Machine-learning estimates, not calculations

A F interstitial paired with interstitial O in low quartz (SiO2) was studied in ML-estimated HSE06 (remark: shallow levels aren't counted), where its E_C − ε(0/-1) equals 4.74 eV.
Within ML-HSE06, Lu on Hf's site next to interstitial O in m-HfO2 (remark: shallow levels aren't counted) is found to have an energy of the +2/+1 transition below the conduction band bottom of 5.43 eV.
Na on the Zn site next to a F_i interstitial in zinc-blende ZnS (space group F-43m) was studied in ML-predicted HSE06 (remark: shallow levels aren't counted), where its transition level below conduction band (-1/-2) equals 2.24 eV.
A complex of As replacing a B atom and Ge on the B site in c-BAs was studied in ML-estimated HSE06 (remark: shallow levels aren't counted), where its E_C − ε(+3/+2) equals 1.49 eV.